Short answer: ML-estimated band gap of Eu2YGaTe5 is 1.54 electron volts.